{"formula": "orthorhombic SrBeO2", "sg": "Pna2_1, no. 33", "xc": "ML-HSE06", "ε∞": 3.11}
{"formula": "ZnPt(CS)4", "sg": "P42/mcm", "xc": "ML-r2SCAN", "ε∞": 4.02}
{"formula": "trigonal CrVWO6", "sg": "P-31c, no. 163", "xc": "ML-PBEsol+U", "ε∞": 7.59}
{"formula": "trigonal CaAg2S2", "sg": "P-3m1, no. 164", "xc": "ML-r2SCAN", "ε∞": 6.40}
{"formula": "monoclinic PrP5O14", "sg": "P2_1/c, no. 14", "xc": "ML-r2SCAN", "ε∞": 2.57}
{"formula": "tetragonal LaYScAlO6", "sg": "P4_2/n, no. 86", "xc": "ML-HSE06", "ε∞": 4.06}
{"formula": "tetragonal Rb2PbMgS4", "sg": "I-42m, no. 121", "xc": "ML-r2SCAN", "ion-clamped dielectric constant (r²SCAN)": 4.42}
{"formula": "Ca2NbN3", "sg": "P21/m", "xc": "ML-r2SCAN", "ε∞": 6.36}
{"formula": "cubic Ca6VN5", "sg": "Pm-3n, no. 223", "xc": "ML-HSE06", "ε∞": 5.66}
{"formula": "KInW2O8", "sg": "P-3m1", "xc": "ML-r2SCAN", "ε∞": 2.77}
{"formula": "KYHfS4", "sg": "P21", "xc": "ML-HSE06, on the structure from r²SCAN", "high-frequency dielectric constant (HSE06)": 4.82}
{"formula": "monoclinic K3Y2ScS6", "sg": "C2/m, no. 12", "xc": "ML-HSE06", "ε∞": 4.48}
{"formula": "monoclinic RbAuBr4 (rubidium tetrabromoaurate(III))", "sg": "P2_1/c, no. 14", "xc": "ML-HSE06", "ε∞": 3.95}
{"formula": "rhombohedral Si6O", "sg": "R-3m, no. 166", "xc": "ML-HSE06", "ε∞": 8.8}
{"formula": "tetragonal Cd4ZnTe5", "sg": "I-4, no. 82", "xc": "ML-r2SCAN", "ion-clamped dielectric constant (r²SCAN)": 7.57}
{"formula": "orthorhombic Rb3TaTe4", "sg": "Pnma, no. 62", "xc": "ML-r²SCAN and r²SCAN+rVV10", "ε∞": 4.69}
{"formula": "rhombohedral RbYTe2", "sg": "R-3m, no. 166", "xc": "ML-r²SCAN and r²SCAN+rVV10", "ε∞": 5.75}
{"formula": "monoclinic KFe(STe4)2·H2Te", "sg": "P2_1/m, no. 11", "xc": "ML-HSE06", "ε∞": 11.4}
{"formula": "monoclinic MgAlZnFeIr2O8", "sg": "P2_1/c, no. 14", "xc": "ML-HSE06", "ε∞": 5.42}
{"formula": "SrZrN2", "sg": "Pnnm", "xc": "ML-r2SCAN", "ε∞": 6.54}
{"formula": "monoclinic Rb2TeS4", "sg": "C2/m, no. 12", "xc": "ML-HSE06", "ε∞": 5.16}
{"formula": "K4Rb4Po2SeO", "sg": "P-1", "xc": "ML-HSE06", "ε∞": 3.68}
{"formula": "tetragonal Ni4Sn5Pt6O20", "sg": "P4_122, no. 91", "xc": "ML-r2SCAN", "ε∞": 6.85}
{"formula": "triclinic Ba3SrLa8F32", "sg": "P1, no. 1", "xc": "ML-PBE0", "ε∞": 2.46}